A fitted model's guesses for real and hypothetical materials (not calculations):

We ran ML-r2SCAN on tetragonal VNi<sub>9</sub>Sb<sub>2</sub> [P4/mmm, tetragonal] and found that its plasma energy ħω_p is 2.40 eV.

When Sr12Zn29Ir3 [I4/mmm] is calculated with ML-r2SCAN, the plasma energy ħω_p is 2.50 eV.